A fitted model's guesses for possibly hypothetical materials (not simulated directly):

Ag2Au2Sn3 (Cmcm) by ML-r2SCAN -> ε″ (interband, 1 eV) 58
SrZn2GeCu (I4mm) by ML-r2SCAN -> ε″ (interband, 1 eV) 11
BaZn4Ga8 (I4/mmm) by ML-r2SCAN -> ε″ (interband, 1 eV) 82
Zn2Cd2GaSbPd4 (P2) by ML-r2SCAN -> ε″ (interband, 1 eV) 37
Y6Sb2Te3Se (C2/m) by ML-r2SCAN+rVV10 -> ε″ (interband, 1 eV) 12
OAu4Mg2 (I4/mmm) by ML-r2SCAN -> ε″ (interband, 1 eV) 29
Ba6Zn4Si20Ir5Au15 (Pnma) by ML-r2SCAN -> ε″ (interband, 1 eV) 26
HfFe4BiSb2 (Pmmm) by ML-r2SCAN -> ε″ (interband, 1 eV) 33
CoSbTe (P2_1/c) by ML-r2SCAN -> ε″ (interband, 1 eV) 8
TaRhIrAu (Pmmm) by ML-r2SCAN -> ε″ (interband, 1 eV) 27
Mg15Sc3ZnGeOsRh (F-43m) by ML-r2SCAN -> ε″ (interband, 1 eV) 44
La4AuIn (P2_1/m) by ML-r2SCAN -> ε″ (interband, 1 eV) 43
Bi3SeIn2 (Cm) by ML-r2SCAN -> ε″ (interband, 1 eV) 43
Pd3VSn2 (Cmc21) by ML-r2SCAN -> ε″ (interband, 1 eV) 43
NaMgCd6 (P-6m2) by ML-r2SCAN -> ε″ (interband, 1 eV) 55
CuIn8 (C2/m) by ML-r2SCAN -> ε″ (interband, 1 eV) 70
HfAgGe (P-62m) by ML-r2SCAN -> ε″ (interband, 1 eV) 25
yttrium hexaboride (YB6) (Pm-3m) by ML-r2SCAN -> ε″ (interband, 1 eV) 1.3
HfCd2Sb (P4/mmm) by ML-r2SCAN -> ε″ (interband, 1 eV) 22
MgAu6Zn5 (Immm) by ML-r2SCAN -> ε″ (interband, 1 eV) 13
BiSc6Se2H3 (C2/m) by ML-r2SCAN -> ε″ (interband, 1 eV) 17
Sr2Pt3Ga4Al (P-4m2) by ML-r2SCAN -> ε″ (interband, 1 eV) 31
SrPtInF (R3m) by ML-r2SCAN -> ε″ (interband, 1 eV) 9
AlNi3 (Pmmn) by ML-r2SCAN -> ε″ (interband, 1 eV) 48
Ba2La14Mg28GaCo7Rh7 (I4/mmm) by ML-r2SCAN -> ε″ (interband, 1 eV) 39
Sr2Ni2Ti (Immm) by ML-r2SCAN -> ε″ (interband, 1 eV) 27
La2Ga5Mg3 (Ibam) by ML-r2SCAN -> ε″ (interband, 1 eV) 36
Ba2In5Si (I4mm) by ML-r2SCAN -> ε″ (interband, 1 eV) 29
NiPd6Zn5 (Immm) by ML-r2SCAN -> ε″ (interband, 1 eV) 36
Y5Mg5Zn8Rh8 (P-1) by ML-r2SCAN -> ε″ (interband, 1 eV) 41
Hf2Pd12Pt11Au2 (Imm2) by ML-r2SCAN -> ε″ (interband, 1 eV) 55
CaAlCo4Si2B4 (P6/mmm) by ML-r2SCAN -> ε″ (interband, 1 eV) 25